Every entry in this file is a machine-learned estimate of what the listed functional would return, not a calculated or measured result. Some random noise has been added.

At the ML-estimated HSE06 level, the binding energy (positive if they attract) (between neutral defects) for the Ba–vacancy complex (Ba_Ge–V_Si) in zinc-blende Si0.5Ge0.5 (F-43m, no. 216, an ordered alloy) is 3.3 eV.
For the Co_Si-Sb_Si associate in diamond cubic elemental silicon, the ML-estimated HSE06 association energy for neutral pair from neutral constituents (positive = bound) is 1.8 eV.
The ML-estimated HSE06 value of the association energy for neutral defects (energy cost of separating the pair) for Y on Ge's site next to interstitial Al in zinc-blende SiGe (F-43m, an ordered alloy) is 2.8 eV.
ML-estimated HSE06 predicts the binding energy of the added interstitial for a single S interstitial added to a dopant-vacancy complex of composition Mg4V in Si (silicon) (remark: all defects neutral) to be 4.7 eV.
Estimated pairing energy (energy released on pairing) for neutral defects for a W–S defect pair (W_{Si}–S_{i}) in zinc-blende Si0.5Ge0.5 (alloy in an ordered configuration) (ML-estimated HSE06): 1.5 eV.
With the ML-estimated HSE06 functional, the binding energy of the added interstitial for Si containing interstitial Sc attached to a complex of one vacancy and one S on adjoining lattice sites (remark: all defects neutral) works out to 3.14 eV.
According to ML-estimated HSE06, the complex binding energy for neutral pair from neutral constituents (energy cost of separating the pair) for a defect pair of a tantalum-for-silicon substitution and the niobium interstitial (Ta_Si–Nb_i) in zincblende Si0.5Ge0.5 (F-43m, No. 216, modeled as an ordered alloy) equals about 1.44 eV.
ML-estimated HSE06 | a single H interstitial trapped by the Mg2V complex in diamond cubic Si (Fd-3m, cubic) | interstitial trapping energy (energy before capture minus energy after, neutral charge states throughout) | 2.2 eV
Modelling C_i-Cr_i in diamond cubic Si with ML-estimated HSE06, one finds that the complex binding energy for neutral pair from neutral constituents (> 0 is attractive) is 1.9 eV.
System: a complex of a substitutional Ta atom and a Ta interstitial (Ta_Si–Ta_i) in Si (silicon); functional: ML-estimated HSE06; binding energy (positive if they attract) (between neutral defects): 2.0 eV.
Going by ML-estimated HSE06, the attachment energy (one extra neutral interstitial joining a neutral cluster, positive if bound) for B at an interstitial site bound to the dopant-decorated vacancy Se4V in silicon (Si) should be about 2.5 eV.
Within the ML-estimated HSE06 approximation, the incremental interstitial binding energy for B at an interstitial site held at a vacancy whose nearest neighbours include four Ge in Si (remark: all defects neutral) takes the value about 6.4 eV.
The value we adopt for the ML-estimated HSE06 cluster binding energy (isolated neutral vacancy and dopants minus the neutral cluster) of a vacancy with one S and three In on neighbouring lattice sites in diamond cubic Si (Fd-3m, no. 227) is 7.62 eV.
The ML-estimated HSE06 data give the incremental binding energy (separate cluster and interstitial minus the combined complex, all neutral) for the complex formed when Fe at an interstitial site joins a monovacancy with one In substituted in its first shell in Ge as 2.5 eV.
The complex binding energy (positive if bound) for neutral pair from neutral constituents that ML-estimated HSE06 assigns to an As–H defect pair (As_{Ge}–H_{Ge}) in Ge is 1.15 eV.
